Predictions of a model fitted to DFT for materials that may not exist:

amorphous Sb oxynitride with 36% N by ML-DFT (r2SCAN) (remark: a learned potential made the glass) → formation energy per atom -1.11 eV per atom